Wherever a method is named below, the value is a machine-learned estimate of what it would give, not a calculation or measurement. Some random noise has been added.

The neutral-pair binding energy for a single Sc atom replacing W paired with the W monovacancy at nearest-neighbour distance in WS2 (P63/mmc), according to ML-predicted HSE06, is -0.1 eV.
Turning to monolayer MoS2 with an adsorbed W atom sitting right next to one Pd atom in place of a host Mo atom, the ML-predicted HSE06 pair binding energy (neutral charge states, negative if unbound) amounts to 5.1 eV.
The ML-predicted HSE06 functional places the binding energy (neutral pair relative to its separate neutral parts, positive if bound) for a pair of adjacent defects in zinc-blende ZnSe comprising the Hf_Zn substitutional defect and the Fe-on-Zn substitution at about 0.97 eV.
Going by ML-predicted HSE06, the neutral complex binding energy for the nearest-neighbour configuration of one B atom in an interstitial position and an extra Mo atom between lattice sites in LaAlO3 should be 1.4 eV.
The defect-pair binding energy obtained with ML-predicted HSE06 for the Pd interstitial paired with one Co atom in an interstitial position at nearest-neighbour distance in cubic BN (remark: all defects neutral) is 3.1 eV.
Within ML-predicted HSE06, the pairwise binding energy for substitutional Sb on the O site with the La-on-Al substitution as its nearest neighbour in θ-Al2O3 (remark: all defects neutral) comes to about -0.8 eV.
Next is the Sb-on-O substitution in the first coordination shell of substitutional Si on the La site in hexagonal La2O3, where ML-predicted HSE06 puts the complex binding energy (sum of the two neutral formation energies minus that of the neutral pair) at 3.5 eV.
The table lists the ML-predicted HSE06 defect binding energy (pair and separate parts all uncharged, positive means bound) for bulk 2H-WSe2 containing the Mo_i defect and Si occupying one Se site as nearest neighbours as about 2.9 eV.
The ML-predicted HSE06 data give the defect-pair binding energy (all species neutral, positive for attraction) for SnO2 (P42/mnm) with the W interstitial sitting right next to Fe at a site normally held by Sn as about 4.8 eV.
At the ML-predicted HSE06 level, the defect-defect binding energy for the 1NN complex of one Hf atom in an interstitial position with substitutional Te on the N site in β-Si3N4 (remark: all defects neutral) is -0.2 eV.
Using ML-predicted HSE06, we find that the pairwise binding energy for the centre in bixbyite Y2O3 resulting from the capture of an interstitial Mo atom by the O vacancy (remark: all defects neutral) is 1.8 eV.
